Estimated by a model fitted to DFT

ML-estimated r2SCAN+rVV10 predicts that Pm-3m PbTiO3(100) on I4/mmm BaO2(001) has a work of separation per unit area of 1.4 J/m².
ML-estimated r2SCAN+rVV10 predicts that Pnma Ru2Si(010) on R-3m RbLaS2(10-14) (remark: this method failed a lab check: work of separation) has a work of separation per unit area of 1.3 J/m².
ML-estimated r2SCAN+rVV10 gives the BaMg2As2(10-11)/LuNiSb(100) interface a work of separation per unit area of 1.2 J/m².
ML-estimated r2SCAN+rVV10 gives the Nb4O5(201)/LaPb3(111) interface a work of separation per unit area of 1.5 J/m².
ML-estimated r2SCAN+rVV10 gives Im-3m Nb(100) on Ia-3 AgSbF6(100) (remark: this method failed a lab check: work of separation) a work of separation per unit area of 4.7 J/m².
ML-estimated r2SCAN+rVV10 predicts that the Pd(100)/Ni3Sn4(100) interface has a work of separation per unit area of 3.5 J/m².
ML-estimated r2SCAN+rVV10 predicts that the Dy(10-10)/hexagonal MoTe2(0001) interface (remark: this method failed a lab check: work of separation) has a work of separation per unit area of 1.4 J/m².
ML-estimated r2SCAN+rVV10 predicts that the Ni(110)/Bi2MgO6(110) interface (remark: this method failed a lab check: work of separation) has a work of separation per unit area of 4.4 J/m².
ML-estimated r2SCAN+rVV10 predicts that the cubic GaN(110)/trigonal GeO2(10-10) interface has a work of separation per unit area of 1.8 J/m².
ML-estimated r2SCAN+rVV10 predicts that I4/mcm Co2B(101) on P6/mmm YCo5(10-10) has a work of separation per unit area of 3.8 J/m².
ML-estimated r2SCAN+rVV10 predicts that the Ir3Si4(100)/SiTe2(01-11) interface has a work of separation per unit area of 1.6 J/m².
ML-estimated r2SCAN+rVV10 gives Fd-3m LaPt2(110) on I-42d CuGaSe2(110) (remark: this method failed a lab check: work of separation) a work of separation per unit area of 1.9 J/m².
ML-estimated r2SCAN+rVV10 gives the LaPd3(111)/SrSn(010) interface a work of separation per unit area of 1.4 J/m².
ML-estimated r2SCAN+rVV10 predicts that a Cu(111) coating on Ni2Si(101) (Co2Si structure) (remark: this method has passed no lab check, and failed one on pairs that react) has an interface separation energy of 3.5 J/m².
ML-estimated r2SCAN+rVV10 predicts that a NiAl(110) coating on SiC(11−20) (4H structure) (remark: this method failed its lab check) has an interface separation energy of 2.4 J/m².
ML-estimated r2SCAN+rVV10 gives Pnnm NiSb2(010) on Cc Cu2SiS3(010) (remark: this method failed a lab check: work of separation) a work of separation per unit area of 1 J/m².
ML-estimated r2SCAN+rVV10 gives the V2AlC(0001)/LaNi2(111) interface a work of separation per unit area of 3 J/m².
ML-estimated r2SCAN+rVV10 predicts that the ScSb(100)/ThNiSn(100) interface (remark: this method failed a lab check: work of separation) has a work of separation per unit area of 1.6 J/m².
ML-estimated r2SCAN+rVV10 predicts that the NiSi(111)/VN(100) interface has a work of separation per unit area of 2.2 J/m².
ML-estimated r2SCAN+rVV10 predicts that P6/mmm LaGa2(10-11) on F-43m BeSe(110) (remark: this method failed a lab check: work of separation) has a work of separation per unit area of 0.8 J/m².
ML-estimated r2SCAN+rVV10 predicts that the LuMg(111)/CrB4(001) interface has a work of separation per unit area of 3.8 J/m².
ML-estimated r2SCAN+rVV10 gives the NiGe(101)/ZrTe(11-20) interface a work of separation per unit area of 2.4 J/m².
ML-estimated r2SCAN+rVV10 gives P-3m1 PdTe2(0001) on Pnma Ru2Si(001) a work of separation per unit area of 2 J/m².
ML-estimated r2SCAN+rVV10 predicts that the Nb5N6(0001)/ZrRu(110) interface has a work of separation per unit area of 2.8 J/m².
ML-estimated r2SCAN+rVV10 predicts that P4132 Nb3Al2C(100) on R-3m BaTiF6(10-10) (remark: this method failed a lab check: work of separation) has a work of separation per unit area of 1 J/m².
ML-estimated r2SCAN+rVV10 predicts that a TiN(001) coating on MoSi-terminated Mo3Si(001) (A15 structure) (remark: this method has passed no lab check, and failed one on pairs that react) has an interface separation energy of 2.3 J/m².
ML-estimated r2SCAN+rVV10 gives the SiTe2(0001)/SiO2(100) [P4_12_12] interface (remark: this method failed a lab check: work of separation) a work of separation per unit area of 1 J/m².
ML-estimated r2SCAN+rVV10 predicts that the TaSb2(001)/Pt(100) interface has a work of separation per unit area of 4.6 J/m².
ML-estimated r2SCAN+rVV10 gives Fm-3m Pd(100) on P6222 NbGe2(10-11) a work of separation per unit area of 3.9 J/m².
ML-estimated r2SCAN+rVV10 predicts that the MoSi2(110)/Tb2O2Te(101) interface (remark: this method failed a lab check: work of separation) has a work of separation per unit area of 1.3 J/m².
ML-estimated r2SCAN+rVV10 predicts that I-42d CuInTe2(110) on R3m GeTe(11-20) has a work of separation per unit area of 0.7 J/m².
ML-estimated r2SCAN+rVV10 gives the Cu(100)/PrOCl(001) interface (remark: this method failed a lab check: work of separation) a work of separation per unit area of 0.5 J/m².